Estimates from a network trained on simulations for known or invented materials

Calculations on a (001) slab of Na2TaIn4CuS7 [Fddd, no. 70] with ML-r2SCAN yield an ionisation energy of 4.8 eV.